Machine-learning estimates, not calculations

Task: estimate the ML-estimated r2SCAN result for diffusion of interstitial bromine in LaAlO₃ (lanthanum aluminate) (R3̄c) (rhombohedral, singly positive).
Answer: migration barrier 1.53 eV

Task: estimate the ML-r2SCAN result for diffusion of interstitial hafnium in SiC (silicon carbide) (F4̄3m) (3C, singly positive).
Answer: migration barrier 1.81 eV

Q: What does ML-estimated r2SCAN give for Br migration by the interstitial mechanism in HfO2 (P21/c) (monoclinic, charge +3)?
A: The migration barrier is 2.67 eV.